Machine-learning estimates, not calculations

Formula, Theory, Remark, Work of separation (WoS) [J/m^2]
tetragonal SrMoO4(001) with a cubic La(100) overlayer, surrogate r²SCAN+rVV10, this method failed a lab check: work of separation, 2.48
cubic CuCl(110) with an orthorhombic Sr2SnS4(100) overlayer, surrogate r²SCAN+rVV10, -, 0.57
Im-3m Cs(110) on Pnnm RuSb2(110), surrogate r²SCAN+rVV10, this method failed a lab check: work of separation, 1.09
cubic ThO2(111) with a cubic CoGa(110) overlayer, surrogate r²SCAN+rVV10, this method failed a lab check: work of separation, 0.81
hexagonal GaN(11-20) with a hexagonal PtSn(10-10) overlayer, surrogate r²SCAN+rVV10, this method failed a lab check: work of separation, 1.41
cubic SrF2(110) with a tetragonal Cu2S(100) overlayer, surrogate r²SCAN+rVV10, -, 0.37
Cmcm ScGe(010) on P63/mmc Cd(10-10), surrogate r²SCAN+rVV10, -, 1.43
P-Ti3AlC(100) with a body-centered cubic Li(111) overlayer, surrogate r²SCAN+rVV10, -, 1.73